About these data: all values are estimated by a machine-learned model of the named method and are neither calculated nor measured. Some random noise has been added.

When S on the O sublattice directly beside a single Cl atom replacing O in Y2O3 is treated with ML-HSE06, the pair binding energy (neutral charge states, negative if unbound) is about 0.38 eV.
At the ML-r2SCAN+rVV10 level, the relaxed film-substrate work of separation for the Ir(111)/spinel-type ZnGa2O4(001) interface after the addition of Cl at 0.19 monolayer coverage (remark: this method failed a lab check: a work of adhesion's change between two substrates) is about 0.4 J/m2.
With exchange and correlation described by ML-r2SCAN, the energy of segregation (dopant at the optimal interface site minus dopant in the semiconductor) for the Re/Ge(001) heterointerface hosting Sn substituting for Ge (remark: an idealized interface) is -0.5 eV.
Going by ML-r2SCAN, the energy of segregation (dopant at the optimal interface site minus dopant in the semiconductor) for N at a site normally held by Si at the interface of Si(110) with an overlayer of Zn (hcp) (remark: an idealized interface) should be -2.1 eV.
ML-r2SCAN | one Al atom in place of a host Si atom at the interface that Si(111) forms with Zr5Si3 (remark: an idealized interface) | best-site segregation energy | -1.08 eV
When an interstitial Pt atom and interstitial Ti in adjacent positions in the Si lattice is treated with ML-HSE06, the defect-pair binding energy (all species neutral, positive for attraction) is 1.2 eV.
The ML-r2SCAN+rVV10 data give the film-substrate work of separation (including relaxation, with the impurity remaining on the surface where it is more stable) for a film of NiAl(110) on molybdenum disilicide-type WSi2(001) with an amount of S equivalent to 0.43 ML at the interface (remark: this method has passed no lab check, and failed one on pairs that react) as 1.41 J/m².
Checked the ML-r2SCAN segregation energy (energy change on moving the dopant from inside the semiconductor to its most stable interface site) for the HfGe2 (C49)/Si(001) heterointerface hosting the Li interstitial (remark: an idealized interface) and got -0.6 eV.
The ML-r2SCAN relaxed separation work for the In(101)/X1 oxyorthosilicate-type La2SiO5(-101) stack with O at a dose of 4.8e14 cm^-2 between the layers (remark: not checked against measurements) is 0.5 J/m2.
